Fr3TeF8 in No. 121, N_{Fr} center by ML-r2SCAN with HSE06 band edges (remark: further charges may be stable) => (+1/0) thermodynamic transition level above the valence band edge 0.77 eV
CaLaAlGeO6 in No. 146 by ML-r²SCAN (remark: without LO-TO splitting) => ω_max(Γ) 788 cm-1
Ga2AlAsSe3 in No. 8 by ML-r²SCAN => ΔE_f -0.71 eV per atom
Ti2AlIn3O9 in No. 12 by ML-G0W0 with spin-orbit coupling => estimated E_gap 2.39 eV
BaSrCa3Y3Zn8 in P3m1 by ML-r²SCAN => bulk modulus K 39.6 GPa
Pd(111) on MgF2(110) (rutile structure) by ML-r2SCAN+rVV10 (remark: this method failed a lab check) => work of separation W_sep 0.60 J m-2
Cr3Al in No. 166 by ML-r²SCAN => intraband plasma frequency 1.20 eV
amorphous (ZrO2)0.708(MgO)0.267(B2O3)0.026 by ML-r2SCAN with HSE06's shift (remark: a learned potential made the glass; this method failed a lab check) => estimated Tauc optical gap 5.25 eV
Ba2PN3 in No. 63 by ML-r²SCAN => ΔE_f -1.06 eV per atom
In2SiTe in No. 122 by ML-HSE => static relative permittivity 14.6
O2TeS in P-4m2 by ML-r²SCAN => electron effective mass 0.40 m0
amorphous Nb46Pb30Te21Si3 oxide by ML-r2SCAN+rVV10 (remark: a learned potential made the glass) => mass density 5.76 g/cc
Cs5K2ZnSb3 in No. 2 by ML-HSE => estimated E_gap 1.35 eV
K(110)/HfO2(001) (tetragonal zirconia structure) interface by ML-r2SCAN+rVV10 with HSE06 band edges => n-type Schottky barrier height 0.85 eV
MnNi3Mg4 in Pmm2, (100) surface by ML-r²SCAN => surface energy γ 1.30 J m-2
Ba3AlO3NHF in No. 64, at 300 kelvin by ML-r²SCAN => κ_lat without phonon-isotope scattering 1.75 W/(m·K)
Li3BaP2 in C2/m, Li vacancy by ML-HSE (remark: further charges may be stable) => acceptor ionization energy (0/−1) 0.08 eV
Na-doped Al at 750 K by ML-r²SCAN => ΔG_seg at grain boundaries -0.77 eV
amorphous Ta2O5–Y2O3–B2O3 (79 mol% Ta2O5, 13 mol% Y2O3, 8 mol% B2O3) by ML-r2SCAN+rVV10 (remark: a learned potential made the glass) => Young's modulus (Y) 90 GPa
Zr2Rh/Si(111) contact by ML-r2SCAN with HSE06 band edges (remark: this method failed a lab check) => n-type Schottky barrier height 0.35 eV
a-Al0.9Ho0.1O1.29N0.14/ML WS2 heterojunction by ML-r2SCAN with hybrid band edges (remark: a learned potential made the glass; this method failed a lab check; 4f levels left out) => conduction band offset (insulator minus the semiconductor) 1.93 eV
Ba4Zr3Ti(BO3)8 in R-3m by ML-r2SCAN+rVV10 => electron effective mass 6.7 m0
La2Sn2O7(100)/NdOCl(001) interface by ML-r2SCAN+rVV10 with HSE06 band edges (remark: 4f levels left out) => valence-band offset (film minus the substrate) 0.49 eV
AgInGeSe4 in No. 5, at 300 kelvin by ML-r2SCAN+rVV10 => κ_lat without phonon-isotope scattering 1.35 W/(m·K)
InN(11-20) on top of SnS2(0001) by ML-r2SCAN+rVV10 (remark: this method failed a lab check) => work of separation W_sep 0.40 J m-2
Ba4SnTe5 in No. 79, at 300 kelvin by ML-r2SCAN+rVV10 => κ_lat without phonon-isotope scattering 1.56 W/(m·K)
YTaO4 in C2/c, interstitial Li by an ML model of the study of a defect (r2SCAN, against HSE06's band edges, with one trapped carrier's self-interaction removed) (remark: further charges may be stable) => defect formation energy at mid-gap under the most favorable growth conditions -0.26 eV
Rh(001) on YVO4(100) (zircon structure) by ML-r2SCAN+rVV10 with HSE06 band edges => n-type Schottky barrier height 0.68 eV
CeMg2Ni9 in No. 166 by ML-r2SCAN, quasi-harmonic to first order => mean linear thermal expansion coefficient at 300 K from r2SCAN 11.6 ppm/K
NbIr/ZnTe(001) contact by ML-r²SCAN => interface energy E_int 1.20 J m-2
(10-10) CaTe surface in No. 186, from the bulk band edges by ML-r2SCAN+rVV10 => ionization potential 5.63 eV
amorphous Si0.7Ta0.3O1.78N0.24 by ML-r²SCAN (remark: a learned potential made the glass) => ΔE_form -2.64 eV per atom